A fitted model's guesses for possibly hypothetical materials

crystal  space group  method  mean electron mass [electron masses]
Ca6Mg3In2Ga4O18  P-4  ML-r2SCAN  0.41
triclinic Cu₂V₃W(PO₄)₆  P1, no. 1  ML-r2SCAN+U  18.3
K3RbLi12N16O48  C2/c  ML-r2SCAN  13.8
rhombohedral Dy₂Y₃Sc₁₀Nb₅O₄₀  R3m, no. 160  ML-r2SCAN  6.5
orthorhombic Sn₄OSe₃  Pmn2₁, no. 31  ML-r2SCAN+rVV10  0.39
rhombohedral Sr₆AsP₃  R3, no. 146  ML-r2SCAN+rVV10  0.271
monoclinic VSc₃O₇  P2₁, no. 4  ML-r2SCAN+U  7.2
Ra15Zr2Ti3O25  I4/mcm  ML-r2SCAN  0.90
triclinic KLi₃GeO₄  P-1, no. 2  ML-r2SCAN  0.52
monoclinic CsPCl₄  C2/m, no. 12  ML-r2SCAN+rVV10  1.54
In4Ga6Se5S5  P21/c  ML-r2SCAN  0.45
orthorhombic K₂Au(IO₃)₅  Cmc2₁, no. 36  ML-r2SCAN  3.9